Neural-network predictions (not calculations):

GaSb/Zn0.125Mg0.875S on GaAs(001)
functional: ML-HSE06+SOC
remark: this method failed a lab check
hole barrier from GaSb into Zn0.125Mg0.875S: 2.54 eV

In0.5Ga0.5As0.5Sb0.5/InAlAs (In fraction 0.3125) heterojunction, (110) orientation, at the in-plane lattice constant of AlP
functional: ML-HSE06+SOC
remark: this method failed a lab check
hole barrier from In0.5Ga0.5As0.5Sb0.5 into In0.3125Al0.6875As: 1.09 eV

GaAs/InAlAs (In fraction 0.125) heterojunction, (110) orientation, at the in-plane lattice constant of Al0.75Ga0.25As
functional: ML-HSE06+SOC
remark: this method failed a lab check
hole barrier from GaAs into In0.125Al0.875As: 0.43 eV

Ge/SiGe (Ge fraction 0.125) heterojunction, (110) orientation, at the in-plane lattice constant of Si0.75Ge0.25
functional: ML-HSE06+SOC
remark: this method failed a lab check
hole barrier from Ge into Si0.875Ge0.125: 0.89 eV

In0.5625Al0.4375As0.6875Sb0.3125/In0.375Al0.625Sb on GaSb(001)
functional: ML-HSE06+SOC
remark: this method failed a lab check
hole barrier from In0.5625Al0.4375As0.6875Sb0.3125 into In0.375Al0.625Sb: -0.39 eV

Zn0.4375Cd0.5625Se/Hg0.4375Cd0.25Mg0.3125S0.875Se0.125 on Zn0.625Cd0.375Se(001)
functional: ML-HSE06+SOC
remark: this method failed a lab check
hole barrier from Zn0.4375Cd0.5625Se into Hg0.4375Cd0.25Mg0.3125S0.875Se0.125: 0.42 eV

InGaN (In fraction 0.1875)/AlN heterojunction, (0001) orientation, at the in-plane lattice constant of GaN
functional: ML-HSE06+SOC
remark: this method failed a lab check
hole barrier from In0.1875Ga0.8125N into AlN: 0.76 eV

ZnMgSe (Zn fraction 0.4375)/GaAsSb (Sb fraction 0.4375) heterojunction, (001) orientation, at the in-plane lattice constant of In0.25Al0.75As
functional: ML-HSE06+SOC
remark: this method failed a lab check
hole barrier from Zn0.4375Mg0.5625Se into GaAs0.5625Sb0.4375: -1.89 eV

AlSb/In0.1875Al0.8125As0.1875Sb0.8125 heterojunction, (001) orientation, at the in-plane lattice constant of GaSb
functional: ML-HSE06+SOC
remark: this method failed a lab check
hole barrier from AlSb into In0.1875Al0.8125As0.1875Sb0.8125: 0.00 eV

ZnCdSe (Zn fraction 0.5625)/InGaAs (In fraction 0.5) heterojunction, (001) orientation, at the in-plane lattice constant of In0.9625Ga0.0375P
functional: ML-HSE06+SOC
remark: this method failed a lab check
hole barrier from Zn0.5625Cd0.4375Se into In0.5Ga0.5As: -0.83 eV

AlGaN (Al fraction 0.75)/InGaN (In fraction 0.25) heterojunction, (0001) orientation, at the in-plane lattice constant of Al0.1875Ga0.8125N
functional: ML-HSE06+SOC
remark: this method failed a lab check
hole barrier from Al0.75Ga0.25N into In0.25Ga0.75N: -0.77 eV

HgZnS (Hg fraction 0.5)/In0.125Al0.625Ga0.25P heterojunction, (001) orientation, at the in-plane lattice constant of GaAs
functional: ML-HSE06+SOC
remark: this method failed a lab check
hole barrier from Hg0.5Zn0.5S into In0.125Al0.625Ga0.25P: -0.37 eV

MgZnO (Mg fraction 0.25)/AlGaN (Al fraction 0.375) heterojunction, (0001) orientation, at the in-plane lattice constant of ZnO
functional: ML-HSE06+SOC
remark: this method failed a lab check
hole barrier from Mg0.25Zn0.75O into Al0.375Ga0.625N: 0.03 eV

In0.3125Al0.6875As0.5P0.5/In0.25Ga0.75As0.4375P0.5625 heterojunction, (001) orientation, at the in-plane lattice constant of AlAs0.375P0.625
functional: ML-HSE06+SOC
remark: this method failed a lab check
hole barrier from In0.3125Al0.6875As0.5P0.5 into In0.25Ga0.75As0.4375P0.5625: -0.32 eV

In0.75Ga0.25As0.875Sb0.125/InAlAs (In fraction 0.25) heterojunction, (001) orientation, at the in-plane lattice constant of GaP
functional: ML-HSE06+SOC
remark: this method failed a lab check
hole barrier from In0.75Ga0.25As0.875Sb0.125 into In0.25Al0.75As: 0.79 eV

Ge/AlAsSb (Sb fraction 0.1875) heterojunction, (001) orientation, at the in-plane lattice constant of GaAs
functional: ML-HSE06+SOC
remark: this method failed a lab check
hole barrier from Ge into AlAs0.8125Sb0.1875: 0.84 eV